| Formula | Space group | Case | Theory | Remark | Result |
|---|---|---|---|---|---|
| Zn2Ni | Pnma | Ni and Zn on each other's sites, charge: 0 | ML-r²SCAN | - | swap energy ΔE_swap for two nearby atoms 0.6 eV |
| Cu2ZnSiSe2S2 | #5 | Co at the Cu position (Co_{Cu}) | an ML model of the study of a defect (r2SCAN, against HSE06's band edges) | further charges may be stable | E_form (mid-gap Fermi level, growth conditions favoring the defect) 0.9 eV |
| Ni4V2O9 | P-3c1 | - | ML-r2SCAN+U and HSE06 | - | static dielectric constant 18 |
| In3SiSbS8 | Pccm | - | ML-r²SCAN | - | r2SCAN-calculated ε_inf 6.7 |